Rough figures, taken from calculations and perturbed at random

Crystal & System & Theory & Remark & Result \\
\hline
bixbyite In2O3 & N on O's site next to interstitial H & approximate HSE06 & N_O–H_i(+4) may not be converged & transition level for +4/+3 relative to the VBM 1.01 eV \\
Hf0.5Zr0.5O2 in hafnia's polar orthorhombic form, with Hf and Zr in alternate (001) planes & nearest-neighbor pair of W substituting for Hf and substitutional La on the Zr sublattice & approximate HSE06 & - & 0/-1 level, VBM-referenced 3.48 eV \\
wurtzite AlN & As on N's site & approximate HSE06 & As_N can rearrange into a lower defect & (+2/+1) level measured from the valence band maximum 0.57 eV \\
hafnon, HfSiO4 & complex of lanthanum at a hafnium site and a P_Si substitution & approximate HSE06 & - & 0/-2 level, VBM-referenced 6.06 eV \\